Estimates, from a fitted model

# ML-estimated enthalpy of formation [eV/atom]; ML-estimated volume per atom [Å³]; ML-estimated thermal conductivity [W/(cm K)]
K3FeF6 = -2.91 16.42 0.0213
La15.24Sm1.5ReO21.76 = -3.52 17.49 0.0201
AsSeBr9 [Ima2] = -0.28 33.4 0.0060
RuI4 = -0.16 35.3 0.0108
CaO2 = -2.26 12.15 0.055
Zn36Ga5Al8 = -0.08 15.67 0.58
RuGeO4 = -1.51 10.03 0.123
NiSnI6 = -0.38 37.3 0.0062
MgO1.197Se0.133 = -2.80 10.17 0.061
NbBr3O = -1.53 26.7 0.0088
Ti2MnN3 [Immm] = -1.42 9.81 0.167
NaLiAl3HGeO8 = -2.69 10.87 0.0253
CaEuVO5 = -3.19 13.56 0.0303
CoAlScO4 = -3.02 10.49 0.056
Mg4Nb2Ge3B6O24 = -2.67 10.21 0.0373
Al4Cu8Ge3Se8 = -0.46 19.33 0.0144
Cs2CuCl1.66Br2.34 = -1.56 34.5 0.0067
Cs2BeCl2O7 = -1.08 18.25 0.0098
LiClO3 = -0.78 12.67 0.0171
CGe = 0.12 11.92 5.4
BRh = -0.43 9.87 0.400
Ga3H4 = 0.01 13.69 0.0353
Zr3As2S4O21 = -2.16 13.79 0.0283
VMg4 = 0.06 20.8 0.170